Estimates, from a fitted model

For each compound: ML-estimated band gap [eV]; ML-estimated volume modulus [GPa]; ML-estimated characteristic Debye temperature [K]; ML-estimated volume per atom [Å³/atom]
BaGa4Te6.8O0.2 1.4 28.1 180 32.2
GdO(OH) (gadolinium oxyhydroxide) 5.7 104 370 11.40
Mg3Sb1.21Bi0.79 0.26 41.1 200 26.7
As4Os 0.29 138 390 18.15
Ba1 Li2 S4 Si1 4.2 44.6 310 21.6
In1 Os1 Te1 0.38 82 210 22.8
CsSnBr0.65I2.35 1.4 14.5 120 44.0
F1 Nd1 Se1 2.3 94 310 19.45
Cs2LiNb0.3V0.7S4 2.2 18.6 170 30.1
Ce0.6La0.4Fe4P12 0.14 145 660 14.07
SnB3 1.5 129 600 11.96
Ba0.15Sr2.85SbN 1.2 49.7 280 28.1
Ag1 Eu1 Nd1 S3 1.9 57 250 23.6
O12 P4 Pr1 Rb1 7.3 52 390 13.90
Al1 Li1 Ni2 O4 3.9 168 700 8.92
B0.98C0.02N 6.0 234 1400 7.68
Ni2 O8 P2 Pd1 2.9 88 450 11.42
Cu1 P1 Se1 1.0 73 280 19.44
Cr2 O10 Rb2 Sc1 Sm1 2.3 48.5 320 16.40
Eu1 Se4 Si1 Zn1 2.4 40.1 220 25.8
Li1 O4 Pd2 Sb1 1.5 80 300 12.93
La1 S2 Tl1 2.5 39.9 200 28.5
Mg3 Na2 Se4 3.5 36.2 260 24.4
Cl6 H4 N1 P1 4.6 9.7 190 18.66
LiSiB1.8Ge4.2 1.1 82 430 16.38
ZnS0.4O0.6 2.9 109 380 14.86
Al2Se2.97S0.03 3.1 41.2 260 24.7
Sn0.03Te0.98Pb0.97Se0.02 0.27 41.2 170 33.1
HoCr0.4Fe0.6O3 1.9 184 470 11.22
Dy3InS6 2.1 79 270 22.4
CsBa2Ta3O10 3.6 91 340 15.37
CuHgSe1.95S0.05O6 2.8 34.6 220 14.58